Surrogate-model predictions

{"compound": "bixbyite In2O3", "space_group": "Ia-3", "system": "B_In-Co_i pair", "method": "ML-estimated HSE06", "binding energy of the pair in charge state +2 [eV]": 1.02}